Estimates, from a fitted model

Each compound, then its ML-estimated highest phonon frequency [cm⁻¹]
Cs4K6ZnP4: 300
CuTeWO6: 990
ErSiB3O8: 1400
Ga(SO4)F: 1300
SrZrAg2Te4: 200
AsAuSb2: 200
Ba2EuF7: 450
Pb2.4Ti0.6Br2O2: 650
Rb2SeI6 [P4/mnc]: 190
La2MgSn0.96Ge0.04O6 [P21/c]: 680
LaMg2H7: 1500
RbAgN2: 1500
Ba2PbPd3S6: 350
S2C6Br4: 1500
La3Mo0.8Cr0.2H3O6: 1900
Yb2C2O7: 1500
EuNaGe2: 250
GaB2: 900
CrCoC2N3F5: 1800
Cd2FeCl7: 310
La2Li0.9Cu0.1O4 [I4/mmm]: 620
Ba2Bi1.9Sb0.1S5 [P21/c]: 320
LiLa2Ge3: 320
Rb2Nd2Ti3O10: 840